crystal; space group; theory; C_abs/V of a small sphere in water (400–700 nm) [μm²/μm³]
LaGa3Ge; Cmcm; ML-r²SCAN; 11.6
Ba4IrIn3; Pmm2; ML-r²SCAN; 22.1
Sc3Sb2Se; #12; ML-r2SCAN+rVV10; 13.4
IrMgHf; #166; ML-r²SCAN; 15.4
Sc8BSe4S3; #166; ML-r²SCAN; 22.9
PtCu3Zn4; Pmma; ML-r²SCAN; 25.8
Mn6Zr2Sc; #191; ML-r²SCAN; 15.1
In3Y2Ag3; #12; ML-r²SCAN; 17.4